# Approximate values from a learned model for materials that may not exist

When Cs6PbS4 in P63mc, no. 186 is calculated with ML-r2SCAN meta-GGA, the shear modulus is 6 GPa. We ran ML-r2SCAN+rVV10 with HSE06 band edges on LaZn(110)/KErS2(10-14) (remark: this method failed a lab check; 4f levels left out) and found that its electron barrier is 0.4 eV. When C8H8K2O8Zn in C2/c, no. 15 is calculated with ML-r2SCAN+rVV10, the shear modulus is 10 GPa. We ran ML-HSE06 with spin–orbit coupling on the InAs–HgCdS (Hg fraction 0.6875) heterointerface, strained to GaSb (001) (remark: this method failed a lab check) and found that its hole barrier from the first layer into the second is 0.5 eV. When MnGeOTe in P21/m, no. 11 is calculated with ML-r2SCAN meta-GGA (remark: without LO-TO splitting), the highest zone-center phonon is 556 cm-1. When the LiCl(001)–Sn(100) interface is calculated with ML-r2SCAN+rVV10 (remark: this method failed a lab check), the work of separation is 0.3 J/m². When TlAgSnCl6 in P312, no. 149 is calculated with ML-r2SCAN meta-GGA, the electron effective mass is 1.0 m_e. When Hf2S(0001) on Nd(0001) is calculated with ML-r2SCAN+rVV10 (remark: this method failed a lab check), the work of separation is 3.0 J/m².